Surrogate-model predictions

Na(110) on MgTiO3(0001) (ilmenite structure) was studied in ML-r²SCAN+rVV10 (remark: this method failed a lab check: a work of adhesion's change between two substrates), where its work of separation equals 1 J/m².

Within ML-r²SCAN+rVV10, hexagonal PtSb(10-11) with a WC-type ZrTe(10-10) overlayer is found to have a work of separation of 1 J/m².

Within ML-r²SCAN+rVV10, hexagonal ZnO(11-20) with a L12 NbIr3(110) overlayer (remark: this method failed a lab check: work of separation) is found to have a work of separation of 3 J/m².

Within ML-r²SCAN+rVV10, tetragonal Cu2S(100) with a cubic GaP(110) overlayer is found to have a work of separation of 0.8 J/m².

Within ML-r²SCAN+rVV10, Pn-3m SiC2N4(110) on C2/m MgV2O6(001) is found to have a work of separation of 0.3 J/m².

tetragonal NbP(103) with a cubic ZrB12(110) overlayer was studied in ML-r²SCAN+rVV10, where its work of separation equals 2.7 J/m².

Within ML-r²SCAN+rVV10, C(001) (diamond type) covered by Sr(111) (remark: this method failed its lab check) is found to have a work of separation of 2 J/m².

tetragonal BaS3(001) with a CsCl-type YbPd(110) overlayer was studied in ML-r²SCAN+rVV10 (remark: this method failed a lab check: work of separation), where its work of separation equals 2.6 J/m².

Within ML-r²SCAN+rVV10, cubic RbCl(100) with an orthorhombic Si2N2O(010) overlayer is found to have a work of separation of 1.4 J/m².

Within ML-r²SCAN+rVV10, orthorhombic Nb3B4(001) with a rhombohedral PdCoO2(0001) overlayer is found to have a work of separation of 5.3 J/m².

Within ML-r²SCAN+rVV10, TiO2(100) [P42/mnm] with a hexagonal Hf(10-11) overlayer (remark: this method failed a lab check: work of separation) is found to have a work of separation of 2.9 J/m².

Within ML-r²SCAN+rVV10, orthorhombic YGe(001) with a bcc Nb(111) overlayer is found to have a work of separation of 2.9 J/m².

Within ML-r²SCAN+rVV10, monoclinic As2S3(010) with a B20 PdGa(110) overlayer (remark: this method failed a lab check: work of separation) is found to have a work of separation of 0.8 J/m².

Within ML-r²SCAN+rVV10, tetragonal ZnCN2(110) with an orthorhombic Ir2Si(001) overlayer (remark: this method failed a lab check: work of separation) is found to have a work of separation of 1 J/m².

CoAl(110) on C-ended W2C(110) (ζ-Fe2N structure) was studied in ML-r²SCAN+rVV10 (remark: this method has passed no lab check, and failed one on pairs that react), where its work of separation equals 3.2 J/m².

Within ML-r²SCAN+rVV10, orthorhombic MgB4(100) with a cubic InAs(111)A overlayer is found to have a work of separation of 0.8 J/m².